Machine-learning estimates, not calculations

At the ML-r2SCAN+rVV10 level, the monoclinic Hf2Te(100)/hexagonal Hf(10-11) interface shows an ideal work of separation (W_sep) of 2.73 J m-2.
According to ML-r2SCAN+rVV10, the AuCu3-type TmIn3(100)/cubic Ir(110) interface has an ideal work of separation (W_sep) of 4.12 J m-2.
According to ML-r2SCAN+rVV10, Pnma Ni2Si(100) on Fm-3m RbCl(100) (remark: this method failed a lab check: work of separation) has an ideal work of separation (W_sep) of 0.59 J m-2.
At the ML-r2SCAN+rVV10 level, the cubic K2Se(110)/trigonal MgO2H2(0001) interface shows an ideal work of separation (W_sep) of 0.42 J m-2.
At the ML-r2SCAN+rVV10 level, the tetragonal Cu2HgGeS4(001)/tetragonal AlInP2(100) [zincblende (110)] interface shows an ideal work of separation (W_sep) of 0.62 J m-2.
According to ML-r2SCAN+rVV10, Fm-3m Ac(110) on I41/amd ScVO4(101) (remark: this method failed a lab check: work of separation) has an ideal work of separation (W_sep) of 1.66 J m-2.
At the ML-r2SCAN+rVV10 level, the cubic Laves phase ScNi2(100)/C15 MgCu2(110) interface shows an ideal work of separation (W_sep) of 3.32 J m-2.
At the ML-r2SCAN+rVV10 level, the CrB-type NiB(110)/tetragonal Ga2AsP(001) [zincblende (100)] interface (remark: this method failed a lab check: work of separation) shows an ideal work of separation (W_sep) of 2 J m-2.
According to ML-r2SCAN+rVV10, the fcc Pd(100)/monoclinic Ta2Te3(20-1) interface has an ideal work of separation (W_sep) of 1.67 J m-2.
At the ML-r2SCAN+rVV10 level, the trigonal AlPO4(0001)/trigonal HfS2(0001) interface shows an ideal work of separation (W_sep) of 0.19 J m-2.
At the ML-r2SCAN+rVV10 level, the α-W(100)/tetragonal MgF2(110) interface (remark: this method failed a lab check: work of separation) shows an ideal work of separation (W_sep) of 1.14 J m-2.
According to ML-r2SCAN+rVV10, the NaCl-type NdTe(100)/cubic ZrB12(100) interface has an ideal work of separation (W_sep) of 1.96 J m-2.
At the ML-r2SCAN+rVV10 level, the bcc Nb(100)/monoclinic MoO2(010) interface shows an ideal work of separation (W_sep) of 3.14 J m-2.
According to ML-r2SCAN+rVV10, the cubic GaN(111)A/rhombohedral NaRhO2(0001) interface has an ideal work of separation (W_sep) of 1.18 J m-2.
At the ML-r2SCAN+rVV10 level, the hexagonal V2AlC(0001)/cubic Cu3Au(110) interface shows an ideal work of separation (W_sep) of 3.8 J m-2.
At the ML-r2SCAN+rVV10 level, the tetragonal LaOF(100)/cubic KMgF3(100) interface shows an ideal work of separation (W_sep) of 1.21 J m-2.
According to ML-r2SCAN+rVV10, the cubic YbHg(110)/cubic V3Sb(100) interface has an ideal work of separation (W_sep) of 2.21 J m-2.
According to ML-r2SCAN+rVV10, Pnma CaH2(001) on P-3m1 CaMg2N2(0001) has an ideal work of separation (W_sep) of 1.29 J m-2.
At the ML-r2SCAN+rVV10 level, P42/mnm CrO2(100) on Fm-3m YP(100) shows an ideal work of separation (W_sep) of 1.48 J m-2.
At the ML-r2SCAN+rVV10 level, Ibam Na3AgO2(001) on I-42d ZnSiAs2(100) shows an ideal work of separation (W_sep) of 0.35 J m-2.
According to ML-r2SCAN+rVV10, Pm-3m TiTc(100) on Fm-3m Al(111) has an ideal work of separation (W_sep) of 5.07 J m-2.
According to ML-r2SCAN+rVV10, CuZn(110) on Cu2O(111) (cuprite structure) (remark: this method failed a lab check: a work of adhesion's change between two substrates) has a separation work of 1.93 J m-2.
According to ML-r2SCAN+rVV10, the orthorhombic W2C(101)/cubic LaPb3(111) interface has an ideal work of separation (W_sep) of 2.67 J m-2.
According to ML-r2SCAN+rVV10, the cubic LiZn(111)/cubic Nb3Pt(111) interface has an ideal work of separation (W_sep) of 2.98 J m-2.
At the ML-r2SCAN+rVV10 level, R-3m PtCoO2(0001) on P-4m2 AlInAs2(100) [zincblende (110)] (remark: this method failed a lab check: work of separation) shows an ideal work of separation (W_sep) of 3.9 J m-2.
According to ML-r2SCAN+rVV10, the orthorhombic Ni3B(010)/hexagonal BeO(10-10) interface (remark: this method failed a lab check: work of separation) has an ideal work of separation (W_sep) of 1.95 J m-2.
At the ML-r2SCAN+rVV10 level, the C15 PrMg2(110)/chalcopyrite ZnSnSb2(110) interface (remark: this method failed a lab check: work of separation) shows an ideal work of separation (W_sep) of 1.97 J m-2.
At the ML-r2SCAN+rVV10 level, Fd-3m LiGa(111) on Im-3m Li(111) shows an ideal work of separation (W_sep) of 1.13 J m-2.
According to ML-r2SCAN+rVV10, the cubic V3Si(100)/fcc Au(111) interface has an ideal work of separation (W_sep) of 3.06 J m-2.
At the ML-r2SCAN+rVV10 level, the orthorhombic Bi2TeO6(010)/monoclinic BiO2(100) interface shows an ideal work of separation (W_sep) of 0.98 J m-2.
According to ML-r2SCAN+rVV10, the D8m V5Si3(110)/orthorhombic PbCl2(100) interface (remark: this method failed a lab check: work of separation) has an ideal work of separation (W_sep) of 1.78 J m-2.
According to ML-r2SCAN+rVV10, the cubic Mo3Si(100)/cubic NbN(100) interface has an ideal work of separation (W_sep) of 3.05 J m-2.